For Bi₃SnF₁₃, the room-temperature ML-estimated refractive index is 1.69.